Machine-learning estimates for known or invented materials (not simulated directly).

When GaVSi₂₂O₄₈ (No. 5) is calculated with ML-r2SCAN, the shear modulus is 35.7 GPa. We ran ML-r2SCAN on Sc₂VO₄(PO₄) (No. 119) and found that its shear modulus is 67 GPa. When Sc₁₆AgAl₄₇ (No. 2) is calculated with ML-r2SCAN, the shear modulus is 71 GPa. When Rb₂Y₂B₂TeO₁₀ (No. 14) is calculated with ML-r2SCAN, the shear modulus is 42.1 GPa. We ran ML-r2SCAN on LaZnGe₂PtAu (No. 162) and found that its shear modulus is 34.5 GPa. When Hg₂Cu₂OF₆ (No. 227) is calculated with ML-r2SCAN, the shear modulus is 25.8 GPa. We ran ML-r2SCAN+rVV10 on Al₅Se₆Sn₂ (No. 166) and found that its shear modulus is 16.1 GPa. We ran ML-r2SCAN on WFeP₈ (No. 163) and found that its shear modulus is 133 GPa. When HfZrAuIn (P4mm) is calculated with ML-r2SCAN, the shear modulus is 47.1 GPa. When VMgMnO₄ (No. 74) is calculated with ML-r2SCAN, the shear modulus is 61 GPa. We ran ML-r2SCAN on Ca₂GeC₂ (No. 135) and found that its shear modulus is 44.0 GPa. We ran ML-r2SCAN+U on FeP₃O₆ (No. 36) and found that its shear modulus is 11.2 GPa. When In₂UCl₆ (No. 14) is calculated with ML-r2SCAN+rVV10, the shear modulus is 5.4 GPa. We ran ML-r2SCAN on Y₂Nb₄Al₃C₃ (No. 15) and found that its shear modulus is 100 GPa. When AlHfEr₂ (No. 123) is calculated with ML-r2SCAN, the shear modulus is 44.2 GPa. We ran ML-r2SCAN on Ca₃Pd₄As₄ (No. 123) and found that its shear modulus is 35.1 GPa.